Surrogate-model predictions

surrogate r²SCAN+rVV10 run on P6/mmm MgB2(10-11) on I-4 Zr3Te(110) finished: interfacial work of separation = 3.6 J/m^2
surrogate r²SCAN+rVV10 run on cubic BaO(100)/cubic BaZrO₃(100) interface finished: interfacial work of separation = 1.1 J/m^2
surrogate r²SCAN+rVV10 run on tetragonal Pt₂Si(100)/tetragonal BaO₂(001) interface (remark: this method failed a lab check: work of separation) finished: interfacial work of separation = 1 J/m^2
surrogate r²SCAN+rVV10 run on orthorhombic ZrGe₂(010)/orthorhombic Gd₃NbO₇(010) interface (remark: this method failed a lab check: work of separation) finished: interfacial work of separation = 1 J/m^2
surrogate r²SCAN+rVV10 run on Fd-3m LuIr2(100) on Fd-3m Si(110) (remark: this method failed a lab check: work of separation) finished: interfacial work of separation = 3.8 J/m^2
surrogate r²SCAN+rVV10 run on P-31m Ta2N(0001) on P63/mmc Mo2GaC(0001) finished: interfacial work of separation = 6.6 J/m^2
surrogate r²SCAN+rVV10 run on Ce(111) bonded to InTaO₄(010) (remark: this method failed a lab check: a work of adhesion's change between two substrates) finished: interfacial work of separation = 2.6 J/m^2
surrogate r²SCAN+rVV10 run on tetragonal CuPN₂(100)/rhombohedral Bi₄Te₃(101̄4) interface finished: interfacial work of separation = 1.4 J/m^2
surrogate r²SCAN+rVV10 run on I41/amd Zr9S2(001) on Pnma SrIn2O4(001) (remark: this method failed a lab check: work of separation) finished: interfacial work of separation = 3 J/m^2
surrogate r²SCAN+rVV10 run on cubic LaZn(111)/cubic Li(110) interface finished: interfacial work of separation = 1.3 J/m^2
surrogate r²SCAN+rVV10 run on monoclinic Pt₃Si(110)/orthorhombic SrSi₆N₈(010) interface (remark: this method failed a lab check: work of separation) finished: interfacial work of separation = 2.6 J/m^2
surrogate r²SCAN+rVV10 run on cubic NiAl(110)/tetragonal AgGaTe₂(110) interface (remark: this method failed a lab check: work of separation) finished: interfacial work of separation = 1.2 J/m^2